Compound  Space group  Theory  Ionization energy [eV]
triclinic C15H9BrMnN3O3 (01-1)  P-1  ML-r²SCAN  5.32
monoclinic C6H11NO3 (012)  P21  ML-r²SCAN+rVV10  5.97
tetragonal Bi2CuO6 (213)  P42/mnm  ML-r²SCAN  6.78
orthorhombic VON (100)  Pca21  ML-r²SCAN+rVV10  7.23